Within ML-r2SCAN meta-GGA, Ca3ZnAl [Cmcm] is found to have a Pugh ratio (K/G) of 1.46. Within ML-r2SCAN+U, rhombohedral InMoF₆ [R3̄, #148] is found to have a magnetic polarization J of 0.297 T.